| compound | space group | system | functional | remark | result |
|---|---|---|---|---|---|
| IrHf on amorphous Al2O3 | - | - | ML-r²SCAN | a learned potential made the glass | unrelaxed W_ad 3.2 J m⁻² |
| InGeAsO6 | P312 | (0001) surface | ML-r2SCAN+rVV10 | - | ionization energy 7.1 eV |
| cubic ThGe(100) on top of hexagonal Mg(10-10), fit 4 | - | - | ML-r2SCAN+rVV10 | this method failed a lab check | separation work 1.4 J m⁻² |
| ScGa2 on β-Ga2O3(-201) | - | - | ML-r2SCAN with HSE06 band edges | this method failed a lab check | n-type barrier height -0.3 eV |
| Li2GeTeS2 | P1 | - | ML-r2SCAN+rVV10 | - | bulk elastic modulus 31 GPa |
| Sb3Ta on amorphous ZrO2 | - | - | ML-r²SCAN | a learned potential made the glass | unrelaxed W_ad 0.4 J m⁻² |
| alpha-Cr | - | Y at infinite dilution | ML-r²SCAN | - | solution energy referenced to the solute's elemental chemical potential 3.2 eV |
| amorphous La69Sn23B8 oxynitride with 20% N | - | - | ML-r2SCAN+rVV10 | a learned potential made the glass | Young's modulus E 78 GPa |
| K2Hf3OF12 | R-3m | - | ML-r²SCAN | - | m_h* 21 mₑ |
| cubic PtP2(100) on top of rhombohedral KErS2(10-14) | - | - | ML-r2SCAN+rVV10 | this method failed a lab check | separation work 0.7 J m⁻² |
| BaBiSbO6 | P-31c | (0001) surface | ML-r²SCAN | - | ionization energy 4.9 eV |
| BrO13SmU2W2 | R-3 | at a temperature of 300 K | ML-r2SCAN+rVV10 | - | phonon thermal conductivity of the isotopically pure crystal 1.6 W/(m K) |
| ClHOTl2 | P2_1/m | - | ML-r2SCAN+rVV10 | - | estimated bandgap energy 2.2 eV |
| H7Si14B14O3 | R-3 | - | ML-r²SCAN | - | estimated bandgap energy 1.6 eV |
| NiSb on 3C-SiC(110) | - | - | ML-r²SCAN | - | interfacial energy 2.2 J m⁻² |
| Au3PdSc8Ta2Y4 | P4/mmm | - | ML-r²SCAN | - | plasma frequency 2.3 eV |